These calculated values have been blurred a little, so none is exact.

If you need the work per unit area to separate the interface without relaxation for the MnRe–amorphous ZrO2 interface (remark: a learned potential made the glass), approximate r²SCAN gives about 2.9 J/m2.
With the approximate r²SCAN functional, the dopant energy in bulk Si relative to bulk Si0.75Ge0.25 for N in place of Ge or Si at the interface of Si on Si0.75Ge0.25(001) (1.66×10¹⁴ per cm²) (remark: another sort of site lies lower; the alloy is an ordered stand-in; a nearly equal site gives another shift) works out to about 0.12 eV.
The approximate HSE06+SOC prediction for the change in n-type Schottky barrier height of Al for Ge in plane 1 (site 4, with 2 Ni and 2 Ge as neighbours) at a contact of amorphous Ni0.50Ge0.50 on Ge, sample 3 is about 0.16 eV.
Within the approximate HSE approximation, the binding energy of the complex for neutral pair from neutral constituents (energy cost of separating the pair) for S on N's site next to interstitial F in wurtzite GaN (P63mc) (remark: F_i can rearrange into a lower defect) takes the value 3.51 eV.
Approximate HSE | a substitutional arsenic atom neighboring a substitutional sulfur atom in diamond cubic silicon | binding energy of the complex for EF at midgap (energy cost of separating the pair) | about 0.78 eV
The value we adopt for the approximate r2SCAN+rVV10 with HSE06 band edges ΔEv (Zn3P2 relative to CaSnO3) of the tetragonal Zn3P2(100)/rhombohedral CaSnO3(10-14) heterojunction is about 2.96 eV.
The approximate PBE0 number for the binding energy of the complex for B_Be³⁻ + B_Be⁻ -> (B_Be–B_Be)⁴⁻ (energy cost of separating the pair) of a substitutional boron impurity at the beryllium site neighboring a substitutional boron impurity at the beryllium site in wurtzite beryllia (remark: the host may rearrange around B_Be–B_Be(-4); B_Be–B_Be(-4) may not be converged) is 2.87 eV.
For reference, the approximate HSE binding energy of the complex for neutral pair from neutral constituents (energy cost of separating the pair) for a substitutional boron atom neighboring the hydrogen interstitial in diamond (carbon) is about 3.62 eV.
Within approximate HSE, the binding energy of the complex for neutral pair from neutral constituents (energy cost of separating the pair) for O on P's site next to interstitial H in zinc-blende GaP (F-43m) comes to 2.27 eV.
The short answer is that the approximate r2SCAN with HSE06 band edges barrier height ΦBp for WGe2 on c-BN(001) (remark: this method failed its lab check) is about 2.7 eV.
For an interstitial chlorine atom at the interface of Al0.25Ga0.75N grown on (0001)-oriented GaN (2.85 x 10^14 cm^-2) (remark: a nearly equal site gives another shift), the band offset shift (Al0.25Ga0.75N − GaN) at the approximate r²SCAN level of theory is about 1.1 eV.
Applied to the cubic BeTe(110)/monoclinic Al2O3(100) heterojunction, approximate r2SCAN+rVV10 with HSE06 band edges gives the ΔEv (BeTe relative to Al2O3) as 1.97 eV.
